# Learned estimates of DFT results for possibly hypothetical materials

Compound; Symmetry; Case; Functional; Remark; Result
ZrVSi2O7; C2; -; ML-r2SCAN+U and HSE06; -; largest longitudinal g 24 mV m/N
Ni₆AsTe₂; I4mm; -; ML-DFT (r2SCAN); -; resistivity times mean free path along best axis 9.3 ×10⁻¹⁶ Ω m²
Cu₂TiInS₄; I-42m; -; ML-DFT (r2SCAN); -; distance to the next valence band of its spin 0.204 eV
Co₂Al₉(001)/NbAu₂(10-10) interface; -; -; ML-r2SCAN+rVV10; -; contact potential 0.05 eV
NdSe(100)/SnO₂(110) interface, lattice match 2; -; -; ML-r2SCAN+rVV10; -; shortest distance across 2.23 Å
Li2Al2Se3S; C2; at 300 K; ML-DFT (r2SCAN); -; lattice thermal conductivity in 100 nm grains 4.6 W/(m K)
V2CSb; P63/mmc; -; ML-DFT (r2SCAN); -; unscreened plasma energy of free electrons 4.05 eV
CaH₂; P6₃/mmc; -; ML-DFT (r2SCAN); -; distance to the next valence band 1.661 eV
Dy₅Co₈Rh₂In₅; I4/m; -; ML-DFT (r2SCAN); -; cohesive energy 4.41 eV/atom
LaMg₄Al₄Ga₃Te₄Se₁₂; P1; -; ML-r2SCAN+rVV10; -; bulk over shear modulus 2.11
Ba6N2Te3; P-1; -; ML-r2SCAN+rVV10; -; vibrational free energy (100 K) 12.8 meV/atom
BaMg₄AgIn₂; R-3m; -; ML-DFT (r2SCAN); -; permittivity at 633 nm (ε1) -11.1
MnGe₇Se₈; R3m; missing Mn atom (v_{Mn}); ML-hybrid DFT (HSE06); further charges may be stable; transition level below conduction band (0/-1) 0.93 eV
Li₃Ce₂TiSe₄S₂; Cm; -; ML-DFT (r2SCAN); -; estimated band gap with spin-orbit coupling 0.11 eV
ZrMg₂Sn₃; Cmmm; -; ML-DFT (r2SCAN); -; least unscreened plasma energy over polarisations 4.22 eV
Hf₂TiFe₂Si₃Ru₂; R-3m; -; ML-DFT (r2SCAN); -; interband ε2 (0.5 eV) 15.2
C13H8Br2IFO; P-1; -; ML-r2SCAN+rVV10; -; cohesive energy with spin-orbit coupling 4.95 eV/atom
CaLaI₄; C2/c; -; ML-hybrid DFT (HSE06); -; estimated band gap with spin-orbit coupling 0.48 eV
Ho₃Rh₂Si₃; Cmcm; -; ML-DFT (r2SCAN); -; lowest plasmon 16.7 eV
Ag2WPdAl4; Amm2; -; ML-DFT (r2SCAN); -; unscreened plasma energy of free electrons 4.37 eV
amorphous Ta73Nb18Co9 oxide; -; -; ML-r2SCAN+rVV10; a learned potential made the glass; mean coordination of the cations 5.56
Sr₂La₅Th₅O₁₈I₃; Cmcm; -; ML-DFT (r2SCAN); -; cohesive energy 6.88 eV/atom
Ag₂GeSeS₂; Cmc2₁; -; ML-DFT (r2SCAN); -; vibrational free energy (50 K) 27.6 meV/atom
Sc₄BiTe₃; Cmmm; -; ML-r2SCAN+rVV10; -; lowest plasmon 16.6 eV